Estimates from a network trained on simulations for possibly hypothetical materials

HgCaTeSe (R3m), at 300 K by ML-r2SCAN+rVV10 → isotopically pure lattice thermal conductivity 0.83 W/mK
triclinic Cs₂Rb₃YMn₂S₆ (P1, no. 1), V_Mn⁰ center, at the Mn-rich extreme by ML-r²SCAN → E_form 2.35 eV